A fitted model's guesses for materials that may not exist (not simulated directly):

Calculations on Sr2La2TeS3 (space group R3m) with ML-r²SCAN yield a shear modulus of 35.1 GPa. With ML-r2SCAN+rVV10, we obtain for Ag₄Ir₂Li (space group R3̄m, no. 166) a shear modulus of 50 GPa. Calculations on SnCu₂P (space group Pmmn, no. 59) with ML-r²SCAN yield a shear modulus of 34.8 GPa. With ML-r²SCAN, we obtain for ThMg2Pd5 (space group I4/mmm) a shear modulus of 48.4 GPa. Calculations on BiPd₂Ba₂ (space group Immm, no. 71) with ML-r2SCAN+rVV10 yield a shear modulus of 19.6 GPa. Calculations on PdRh₂Mg₃ (space group Cmmm, no. 65) with ML-r²SCAN yield a shear modulus of 61 GPa. Calculations on Mg12Ga3Cu8Si9 (space group P21) with ML-r²SCAN yield a shear modulus of 50 GPa. Calculations on AuSiNS (space group Pna2₁, no. 33) with ML-r2SCAN+rVV10 yield a shear modulus of 35.2 GPa. Calculations on CsCr2VTe6 (space group P-31m) with ML-r²SCAN yield a shear modulus of 10.7 GPa. Calculations on In5Sn7Sb9Se4S (space group Fmm2) with ML-r2SCAN+rVV10 yield a shear modulus of 19.2 GPa. With ML-r²SCAN, we obtain for Ge₃Pt₆TeSn₂Sb₆ (space group Cmcm, no. 63) a shear modulus of 46.4 GPa. With ML-r2SCAN+rVV10, we obtain for FrOH·H₂O (space group Amm2, no. 38) a shear modulus of 8.9 GPa.